Estimated by a model fitted to DFT

At the ML-HSE06 hybrid DFT level, the (K_{i}–C_{i}) defect complex in alpha-quartz silica (No. 154) shows a binding energy E_b (positive if bound) for C_{i}^2+ + K_{i}^+ ⇌ (C_{i}-K_{i})^3+ of -1.31 eV.
According to ML-HSE06 hybrid DFT, the (La_{B}–Cd_{B}) defect complex in h-boron nitride has a binding energy E_b (positive if bound) for Cd_{B}^0 + La_{B}^+ ⇌ (Cd_{B}-La_{B})^+ of 1.52 eV.
According to ML-HSE06 hybrid DFT, the (Ti_{Zr}–Mn_{Zr}) defect complex in HfZrO4 (HZO) (No. 7) (compositionally ordered alloy) has a binding energy E_b (positive if bound) for Fermi level at the host's own trapped hole's level of -0.07 eV.
According to estimated HSE06 hybrid DFT, Lu on Ga's site next to Ta on Ga's site in wurtzite GaN (P63mc) has a binding energy E_b (positive if bound) for n-type limit, E_F = E_c of 0.28 eV.
According to ML-predicted HSE06 hybrid DFT, As on Si's site next to vanadium (V, which isn't a vacancy) on Ge's site in zinc-blende SiGe (F-43m) (an ordered alloy) has a binding energy E_b (positive if bound) for neutral pair from neutral constituents of 1.93 eV.
At the ML-predicted HSE06 hybrid DFT level, the (Te_{O}–F_{O}) defect complex in bixbyite indium oxide (No. 206) shows a binding energy E_b (positive if bound) for F_{O}^+ + Te_{O}^6+ ⇌ (F_{O}-Te_{O})^7+ of -1.37 eV.
At the estimated HSE06 hybrid DFT level, the (Te_{O}–Nb_{Hf}) defect complex in monoclinic hafnium oxide (No. 14) shows a binding energy E_b (positive if bound) for Nb_{Hf}^0 + Te_{O}^0 ⇌ (Nb_{Hf}-Te_{O})^0 of 0.61 eV.
According to ML-estimated HSE06 hybrid DFT, P on Al's site next to Zr on Al's site in wurtzite AlN (P63mc) has a binding energy E_b (positive if bound) for P_{Al}^0 + Zr_{Al}^0 ⇌ (P_{Al}-Zr_{Al})^0 of 1.21 eV.
According to ML-HSE06 hybrid DFT, C on As's site next to interstitial N in cubic BAs (F-43m) has a binding energy E_b (positive if bound) for E_F = E_v + E_g/2 of 0.89 eV.
At the ML-predicted HSE06 hybrid DFT level, Al on Si's site next to interstitial Be in 3C-SiC (F-43m) shows a binding energy E_b (positive if bound) for Al_{Si}^- + Be_{i}^2+ ⇌ (Al_{Si}-Be_{i})^+ of 1.61 eV.
According to ML-HSE06 hybrid DFT, the (Zn_{Si}–C_{N}) defect complex in sinoite (disilicon dinitride oxide) has a binding energy E_b (positive if bound) for C_{N}^0 + Zn_{Si}^0 ⇌ (C_{N}-Zn_{Si})^0 of 1.1 eV.
According to ML-HSE06 hybrid DFT, C on As's site next to Ga on As's site in zinc-blende GaAs (F-43m) has a binding energy E_b (positive if bound) for C_{As}^- + Ga_{As}^2- ⇌ (C_{As}-Ga_{As})^3- of -0.47 eV.
According to surrogate HSE06 hybrid DFT, the (Y_{Sn}–Hf_{Sn}) defect complex in cassiterite (tin dioxide) has a binding energy E_b (positive if bound) for Hf_{Sn}^0 + Y_{Sn}^+ ⇌ (Hf_{Sn}-Y_{Sn})^+ of 0.47 eV.
According to estimated HSE06 hybrid DFT, the (Sb_{Sn}–P_{Sn}) defect complex in tetragonal tin monoxide has a binding energy E_b (positive if bound) for P_{Sn}^+ + Sb_{Sn}^+ ⇌ (P_{Sn}-Sb_{Sn})^2+ of -0.02 eV.
According to surrogate HSE06 hybrid DFT, Hf on Zn's site next to Sc on Zn's site in zinc-blende ZnS (F-43m) has a binding energy E_b (positive if bound) for Hf_{Zn}^+ + Sc_{Zn}^+ ⇌ (Hf_{Zn}-Sc_{Zn})^2+ of -0.18 eV.
According to ML-estimated HSE06 hybrid DFT, Sb on Al's site next to Se on O's site in α-Al2O3 (R-3c) has a binding energy E_b (positive if bound) for Sb_{Al}^2- + Se_{O}^0 ⇌ (Sb_{Al}-Se_{O})^2- of 0.85 eV.
At the estimated HSE06 hybrid DFT level, the (Fe_{i}–Cl_{i}) defect complex in MgO (magnesium oxide) shows a binding energy E_b (positive if bound) for Cl_{i}^0 + Fe_{i}^+ ⇌ (Cl_{i}-Fe_{i})^+ of 0.63 eV.
According to ML-HSE06 hybrid DFT, Te on O's site next to Zr on Ga's site in β-Ga2O3 (C2/m) has a binding energy E_b (positive if bound) for E_F = E_v + E_g/2 of -0.23 eV.
According to surrogate HSE06 hybrid DFT, the (H_{i}–Ti_{Ge}) defect complex in Ge (germanium) has a binding energy E_b (positive if bound) for p-type limit, E_F = E_v of 0.34 eV.
According to estimated HSE06 hybrid DFT, Mg on La's site next to interstitial Cr in hexagonal La2O3 (P-3m1) has a binding energy E_b (positive if bound) for neutral pair from neutral constituents of 3.77 eV.
According to ML-predicted HSE06 hybrid DFT, the (Cu_{i}–Be_{i}) defect complex in CdTe (cadmium telluride) has a binding energy E_b (positive if bound) for Be_{i}^2+ + Cu_{i}^+ ⇌ (Be_{i}-Cu_{i})^3+ of -0.53 eV.
At the ML-HSE06 hybrid DFT level, the (Zn_{C}–Te_{C}) defect complex in diamond (carbon) shows a binding energy E_b (positive if bound) for Te_{C}^2+ + Zn_{C}^2- ⇌ (Te_{C}-Zn_{C})^0 of 4.72 eV.
According to ML-estimated HSE06 hybrid DFT, the (O_{i}–Na_{Ga}) defect complex in InGaZnO4 (IGZO) (No. 10) (compositionally ordered alloy) has a binding energy E_b (positive if bound) for Na_{Ga}^+ + O_{i}^+ ⇌ (Na_{Ga}-O_{i})^2+ of 1.26 eV.
At the ML-predicted HSE06 hybrid DFT level, Si on O's site next to Zn on Be's site in wurtzite BeO (P63mc) shows a binding energy E_b (positive if bound) for Si_{O}^+ + Zn_{Be}^0 ⇌ (Si_{O}-Zn_{Be})^+ of 1.44 eV.
According to estimated HSE06 hybrid DFT, the (Ni_{i}–Co_{i}) defect complex in Si (silicon) has a binding energy E_b (positive if bound) for neutral pair from neutral constituents of 0.18 eV.
At the ML-estimated HSE06 hybrid DFT level, the (Cu_{i}–C_{O}) defect complex in monoclinic zirconia (No. 14) shows a binding energy E_b (positive if bound) for C_{O}^2- + Cu_{i}^+ ⇌ (C_{O}-Cu_{i})^- of 1.57 eV.
At the ML-HSE06 hybrid DFT level, Na on Ga's site next to Sn on Ga's site in zinc-blende GaP (F-43m) shows a binding energy E_b (positive if bound) for p-type limit, E_F = E_v of 0.25 eV.
At the ML-estimated HSE06 hybrid DFT level, the (H_{i}–La_{Zn}) defect complex in ZnTe (zinc telluride) shows a binding energy E_b (positive if bound) for La_{Zn}^+ + H_{i}^- ⇌ (La_{Zn}-H_{i})^0 of 0.63 eV.
At the ML-estimated HSE06 hybrid DFT level, the (Fe_{In}–As_{Ga}) defect complex in CuAu-I ordered InGaAs2 (compositionally ordered alloy) shows a binding energy E_b (positive if bound) for E_F = E_v + E_g/2 of 0.52 eV.
At the ML-estimated HSE06 hybrid DFT level, the (N_{i}–P_{O}) defect complex in ceria (CeO2) (No. 225) shows a binding energy E_b (positive if bound) for P_{O}^+ + N_{i}^+ ⇌ (P_{O}-N_{i})^2+ of 1.77 eV.
At the ML-estimated HSE06 hybrid DFT level, the (V_{Si}–Mn_{Si}) defect complex in β-silicon nitride (No. 176) shows a binding energy E_b (positive if bound) for Mn_{Si}^0 + V_{Si}^2- ⇌ (Mn_{Si}-V_{Si})^2- of 1.16 eV.
At the ML-predicted HSE06 hybrid DFT level, the (V_{S}–Sc_{Mo}) defect complex in molybdenite (molybdenum disulfide) (No. 194) shows a binding energy E_b (positive if bound) for Sc_{Mo}^- + V_{S}^0 ⇌ (Sc_{Mo}-V_{S})^- of 0.41 eV.